To the reader: each result here is what a machine-learned model estimates the named functional would give, not a calculation or measurement. Some random noise has been added.

Evaluating the impurity-modified work of separation for the interface between Cu(111) and In2O3(0001) (corundum structure) containing 0.77 ML of F (remark: not checked against measurements) with estimated r2SCAN gives 0.5 J/m².
For a system consisting of the nearest-neighbour pair of Ba on a host lattice site and one Na atom in an interstitial position in Ge (Fd-3m), the estimated HSE06 pair stabilization energy (energy saved by combining two neutral defects into a neutral complex) is 1.94 eV.
In this work, the defect-defect binding energy for the Mg-on-Zn substitution adjacent to Ag substituting for Zn in wurtzite ZnO (remark: all defects neutral) at the estimated HSE06 level is 0.96 eV.
As for the vacancy-centred C2V cluster in Ge (Fd-3m) after capturing the Ta_i defect (remark: all defects neutral), the stepwise interstitial binding energy with estimated HSE06 comes out at about 5.5 eV.
The value we adopt for the estimated r2SCAN best-site segregation energy of O at an interstitial site located at the Si(001)/amorphous Hf0.5Zr0.5O1.45N0.36 boundary (remark: an idealized interface; a learned potential made the glass) is about -1.9 eV.
As for a substitutional Mg atom where Ni2Ge (Co2Si type) meets Si(110) (remark: an idealized interface), the minimum segregation energy (interface minus semiconductor interior, at the most favourable site) with estimated r2SCAN comes out at -2.62 eV.
In estimated HSE06, the neutral-pair binding energy associated with bulk 2H-WS2 containing a single O atom replacing S and one Al atom in an interstitial position as nearest neighbours is 1.0 eV.
We report the estimated r2SCAN+rVV10 relaxed separation work for X1 oxyorthosilicate-type La2SiO5(-101) covered first with a sheet density of 4.8e14 C atoms per cm² and then with Ag(111) (remark: this method failed a lab check: a work of adhesion's change between two substrates) as 0.4 J/m².
With estimated r2SCAN, the best-site segregation energy (interface minus semiconductor interior) for the VPd3 (relaxed from COD 2311010)/SiGe(001) heterointerface hosting Mg on a host lattice site (remark: an idealized interface) is about -2.9 eV.
Evaluating the pair binding strength (energy by which the neutral pair lies below its separate neutral constituents) for a complex of interstitial O and a substitutional Li atom at nearest-neighbour separation in germanium with estimated HSE06 gives about 1.4 eV.
The value we adopt for the estimated r2SCAN dopant segregation energy (positive if the dopant prefers the semiconductor interior to every interface site) of the Au_i defect at the buried interface of Pd5B2-covered Si(111) (remark: an idealized interface) is -2.1 eV.
For reference, the estimated r2SCAN+rVV10 relaxed film-substrate work of separation for Pd(001) in contact with polar orthorhombic hafnia-type HfO2(210) across an interface containing 13.1 atoms of S per square nanometre (remark: this method failed a lab check: a work of adhesion's change between two substrates) is about 0.5 J/m².
Checked the estimated r2SCAN+rVV10 relaxed interfacial work of separation for the Mo(110)/La2SiO5(100) (X1 oxyorthosilicate structure) junction incorporating Cl at a dose of 1.2e15 cm^-2 (remark: this method failed a lab check: a work of adhesion's change between two substrates) and got 0.73 J/m².
Within estimated r2SCAN, the work of separation (relaxed, with the impurity staying on whichever surface gives the lower energy) for LiCl(110) (rock salt structure) coated with TiAl(101), with a sheet density of 2.7e14 H atoms per cm² at the boundary (remark: not checked against measurements) comes to 0.67 J/m².
Estimated HSE06 puts the pair dissociation energy (energy needed to split the neutral pair into isolated neutral defects) for a complex of a single Si vacancy and interstitial Pt at nearest-neighbour separation in SiGe at about 3.6 eV.
Estimated r2SCAN puts the solute segregation energy (energy with the dopant at its preferred interface site less that with it in the semiconductor) for Cu at an interstitial site in the interfacial region of HfMo2 (relaxed from COD 1522747)/Si(110) (remark: an idealized interface) at -2.6 eV.
Our estimated HSE06 estimate of the defect binding energy (pair and separate parts all uncharged, positive means bound) for a complex of a single Zr interstitial and Sb on the Te sublattice at nearest-neighbour separation in CdTe is 2.4 eV.
For the Pd(111)/RuO2(100) (rutile structure) stack with 1.2e15 atoms/cm² of F between the layers (remark: this method has passed no lab check, and failed one on pairs that react), we find the estimated r2SCAN+rVV10 relaxed work of adhesion to be 1.8 J/m2.
